Estimates for ideal, clean interfaces

Calculations on the Tl(101̄0)/Dy(101̄0) interface with ML-predicted r2SCAN+rVV10 yield an ideal work of separation (W_sep) of 2.2 J m⁻². With ML-predicted r2SCAN+rVV10, we obtain for Pm-3m MgAu(110) on Fm-3m Cu(110) an ideal work of separation (W_sep) of 2.7 J m⁻². Calculations on Ti(0001) on K-terminated KMgF₃(001) with ML-predicted r2SCAN+rVV10 (remark: this method failed a lab check: a work of adhesion's change between two substrates) yield a separation work of 0.5 J m⁻². Calculations on the Na(100)/SrGa₄O₇(110) interface with ML-predicted r2SCAN+rVV10 (remark: this method failed a lab check: work of separation) yield an ideal work of separation (W_sep) of 1.4 J m⁻². Calculations on the Ti₅Te₄(100)/ScAl₃(111) interface with ML-predicted r2SCAN+rVV10 yield an ideal work of separation (W_sep) of 0.8 J m⁻². Calculations on the Sc₅Si₃(0001)/MgB₂(0001) interface with ML-predicted r2SCAN+rVV10 yield an ideal work of separation (W_sep) of 4.3 J m⁻². With ML-predicted r2SCAN+rVV10, we obtain for Pd(111) on IrSi(011) (remark: this method has passed no lab check, and failed one on pairs that react) a separation work of 3.7 J m⁻². Calculations on the RuGe(110)/KYS₂(101̄4) interface with ML-predicted r2SCAN+rVV10 yield an ideal work of separation (W_sep) of 0.8 J m⁻². Calculations on Pm-3m HfIr3(111) on P4/mmm MnAl(001) with ML-predicted r2SCAN+rVV10 yield an ideal work of separation (W_sep) of 4.6 J m⁻². Calculations on the Sc₃InN(110)/CoGa(110) interface with ML-predicted r2SCAN+rVV10 yield an ideal work of separation (W_sep) of 2.3 J m⁻². Calculations on P21/c Pd7Se2(001) on I41/amd TiO2(101) with ML-predicted r2SCAN+rVV10 (remark: this method failed a lab check: work of separation) yield an ideal work of separation (W_sep) of 0.7 J m⁻². With ML-predicted r2SCAN+rVV10, we obtain for the Nb(110)/Ag₂BaS₂(0001) interface (remark: this method failed a lab check: work of separation) an ideal work of separation (W_sep) of 1.9 J m⁻². Calculations on Im-3m Mo(100) on P21/c XeF3(11-1) with ML-predicted r2SCAN+rVV10 (remark: this method failed a lab check: work of separation) yield an ideal work of separation (W_sep) of 6.2 J m⁻². Calculations on the HoS(100)/Sr₂ZnN₂(001) interface with ML-predicted r2SCAN+rVV10 (remark: this method failed a lab check: work of separation) yield an ideal work of separation (W_sep) of 1.8 J m⁻². With ML-predicted r2SCAN+rVV10, we obtain for P-6m2 MoP(0001) on P63mc CdSe(0001)A (remark: this method failed a lab check: work of separation) an ideal work of separation (W_sep) of 2.9 J m⁻². Calculations on the ThGe(100)/cubic CuI(100) interface with ML-predicted r2SCAN+rVV10 (remark: this method failed a lab check: work of separation) yield an ideal work of separation (W_sep) of 1.1 J m⁻². Calculations on the MoP(101̄1)/Ti₂N(110) interface with ML-predicted r2SCAN+rVV10 yield an ideal work of separation (W_sep) of 4.5 J m⁻². Calculations on the SrSn(001)/MgWO₄(010) interface with ML-predicted r2SCAN+rVV10 (remark: this method failed a lab check: work of separation) yield an ideal work of separation (W_sep) of 0.6 J m⁻². Calculations on Cmcm ZrSi2(001) on Ia-3 Gd2O3(110) with ML-predicted r2SCAN+rVV10 (remark: this method failed a lab check: work of separation) yield an ideal work of separation (W_sep) of 1.6 J m⁻². Calculations on P21/m MoTe2(001) on P6422 TaSi2(0001) with ML-predicted r2SCAN+rVV10 yield an ideal work of separation (W_sep) of 1.1 J m⁻². Calculations on the LiGa(111)/TaRu(101) interface with ML-predicted r2SCAN+rVV10 yield an ideal work of separation (W_sep) of 2.3 J m⁻². With ML-predicted r2SCAN+rVV10, we obtain for Pa-3 PdAs2(110) on Pnma PdGe(101) an ideal work of separation (W_sep) of 1.7 J m⁻². Calculations on the Ni₃B(010)/V₂AlC(0001) interface with ML-predicted r2SCAN+rVV10 yield an ideal work of separation (W_sep) of 5.7 J m⁻². With ML-predicted r2SCAN+rVV10, we obtain for Ce(001) on layered boron nitride-type BN(0001) (remark: this method failed its lab check) a separation work of 0.3 J m⁻².